Learned estimates of DFT results for possibly hypothetical materials (not first-principles results):

ML-r²SCAN+rVV10 run on amorphous Sb59Ge22Se19 (remark: a learned potential made the glass) finished: Young's modulus = 34.0 GPa
ML-HSE06 + SOC run on interface of aluminum arsenide with In0.875Al0.125As0.375P0.625 on InP(110) (remark: this method failed a lab check) finished: conduction band offset E_c(In0.875Al0.125As0.375P0.625) − E_c(AlAs) = -0.43 eV
an ML model of the study of adsorption in HSE06+D4 (starting from r²SCAN's structures) run on Ni2SnAl (P4/mmm), (001) surface finished: C adsorption energy (HSE06+D4) = 3.68 eV
ML-r2SCAN run on tin triphosphide on top of silicon(001) finished: interfacial energy per unit area (γ_int) = 0.55 J/m2
ML-r²SCAN+rVV10 run on BeSiSb2 (Pmma, No. 51) (remark: without LO-TO splitting) finished: highest-frequency Γ mode without LO–TO splitting = 535 cm⁻¹
ML-HSE06 run on Cs2UNpS4 (P2/m, No. 10) finished: predicted energy gap = 0.37 eV
ML-r2SCAN run on MgZn2S3 (Cmc21, No. 36) finished: electron band mass = 0.229 m_0
ML-HSE06 run on Hf4H5NO2S2 (P212121, No. 19) finished: predicted energy gap = 2.98 eV
ML-r²SCAN+rVV10 run on a-Al-Se (49 at.% Se, balance Al) (remark: a learned potential made the glass) finished: Young's modulus = 45.6 GPa
ML-r2SCAN run on Th3NiGePd3Se8 (P21/c) finished: isotopically pure average lattice thermal conductivity at 300 K (r2SCAN, BTE) = 0.77 W m-1 K-1
ML-HSE06 run on amorphous Ta59Si31Ti10 oxynitride with 21% N (remark: a learned potential made the glass) finished: predicted band gap (tail states included) = 3.43 eV
ML-r2SCAN run on Al3Si13Ni5Pt2 (I4/mmm, No. 139) finished: plasma energy = 3.95 eV
ML-r²SCAN+rVV10 run on Y4C5(110)/yttrium dihydride (111) stack (remark: this method failed a lab check) finished: W_sep = 1.34 J/m2
ML-RPBE run on Mg29Zr6AsN4 (P3m1, No. 156), (0001) surface plane finished: OH adsorption energy (RPBE) = -1.23 eV
ML-r2SCAN run on Ca7La7Ge6N4 (C2/m) finished: B_0 = 59 GPa
ML-HSE06 + SOC run on interface of Al0.375Ga0.625As0.0625P0.9375 with In0.125Ga0.875P on InP(110) (remark: this method failed a lab check) finished: valence band offset E_v(Al0.375Ga0.625As0.0625P0.9375) − E_v(In0.125Ga0.875P) = -0.13 eV
ML-r2SCAN run on V12Rh3Si (Pmmm, No. 47) finished: B_0 = 228 GPa
ML-r2SCAN run on SrYZn4 (F-43m, No. 216) finished: predicted energy gap = 0.00 eV
ML-r2SCAN run on Cd3Nb on top of a-Al2O3 (remark: a learned potential made the glass) finished: rigid work of separation = 0.63 J/m2
ML-r²SCAN+U run on LaIr3O6 (Pmn21, No. 31), (010) surface plane finished: E_surf = 1.51 J/m2
ML-r²SCAN+rVV10 run on SF (C2/c, No. 15), (22-1) surface plane finished: E_surf = 0.15 J/m2
ML-r2SCAN run on Ru3Hf on top of a-ZrO2 (remark: a learned potential made the glass; this method failed a lab check) finished: Φ_m,eff = 4.20 eV
ML-HSE06 + SOC run on interface of Si0.09375Ge0.90625 with ZnSe0.875Te0.125 on InP(001) (remark: this method failed a lab check) finished: conduction band offset E_c(ZnSe0.875Te0.125) − E_c(Si0.09375Ge0.90625) = 0.37 eV
ML-r²SCAN+rVV10 with HSE06 band edges run on Ce(001) on ZnO(10−10) (wurtzite structure) finished: Schottky barrier Φ_n = -0.41 eV